Estimates for ideal, clean interfaces

| formula | functional | remark | result |
|---|---|---|---|
| BaMg₂P₂(0001)/GeS(001) | estimated r2SCAN+rVV10 | - | work of separation per unit area 0.44 J/m2 |
| AgMg(110) on TaC(001) (rock salt structure) | estimated r2SCAN+rVV10 | this method has passed no lab check, and failed one on pairs that react | interface separation energy 1.57 J/m2 |
| Pb(111) on ScN(001) | estimated r2SCAN+rVV10 | this method failed its lab check | interface separation energy 0.62 J/m2 |
| Ni₃N(0001)/HfTe₅(010) | estimated r2SCAN+rVV10 | - | work of separation per unit area 1.37 J/m2 |
| Pbcn Mo2C(101) on Fm-3m Th(110) | estimated r2SCAN+rVV10 | - | work of separation per unit area 3.72 J/m2 |
| P-6m2 WC(10-10) on Pm-3m Ti3AlN(111) | estimated r2SCAN+rVV10 | - | work of separation per unit area 5.43 J/m2 |
| LaTe(100)/FeBO₃(10-14) | estimated r2SCAN+rVV10 | this method failed a lab check: work of separation | work of separation per unit area 1.36 J/m2 |
| V₃B₂(201)/Hf(0001) | estimated r2SCAN+rVV10 | - | work of separation per unit area 4.9 J/m2 |
| MgIn₂S₄(100)/NaLuS₂(10-14) | estimated r2SCAN+rVV10 | - | work of separation per unit area 0.48 J/m2 |
| Ta₂Ni(110)/TlI(001) | estimated r2SCAN+rVV10 | this method failed a lab check: work of separation | work of separation per unit area 1.58 J/m2 |
| Zn₂SnO₄(010) [spinel (110)]/rhombohedral GeTe(11-20) | estimated r2SCAN+rVV10 | - | work of separation per unit area 1.46 J/m2 |
| HoTl(110)/Ni₃N(10-11) | estimated r2SCAN+rVV10 | - | work of separation per unit area 3.6 J/m2 |
| I-43m Pd16S7(110) on P6222 CrSi2(10-10) | estimated r2SCAN+rVV10 | this method failed a lab check: work of separation | work of separation per unit area 3.82 J/m2 |
| Fm-3m La(111) on Pm-3m PdCu3(111) | estimated r2SCAN+rVV10 | - | work of separation per unit area 2.92 J/m2 |
| Pm-3m TmTl(111) on R3m RbIO3(11-20) | estimated r2SCAN+rVV10 | this method failed a lab check: work of separation | work of separation per unit area 2.9 J/m2 |
| ZrIr₃(111)/rhombohedral Al₂O₃(0001) | estimated r2SCAN+rVV10 | this method failed a lab check: work of separation | work of separation per unit area 2.11 J/m2 |
| Pm-3m HfRu(111) on P63/mmc Ti2InN(0001) | estimated r2SCAN+rVV10 | - | work of separation per unit area 4.72 J/m2 |
| KSmS₂(10-14)/SrMg₂As₂(10-11) | estimated r2SCAN+rVV10 | - | work of separation per unit area 0.65 J/m2 |
| P6/mmm ZrB2(0001) on P63/mmc Ru(10-10) | estimated r2SCAN+rVV10 | - | work of separation per unit area 5.78 J/m2 |
| ScNi₂(110)/SiGe(110) | estimated r2SCAN+rVV10 | this method failed a lab check: work of separation | work of separation per unit area 3.62 J/m2 |
| F-43m GaP(110) on Pm-3m Rb3AuO(110) | estimated r2SCAN+rVV10 | - | work of separation per unit area 0.46 J/m2 |
| PdCu₃(100)/Sr₃BiN(100) | estimated r2SCAN+rVV10 | this method failed a lab check: work of separation | work of separation per unit area 1.36 J/m2 |
| Au(110)/Ba₂ZrO₄(110) | estimated r2SCAN+rVV10 | this method failed a lab check: work of separation | work of separation per unit area 0.94 J/m2 |
| TiGa₃(112)/Pd₄Se(001) | estimated r2SCAN+rVV10 | - | work of separation per unit area 3.78 J/m2 |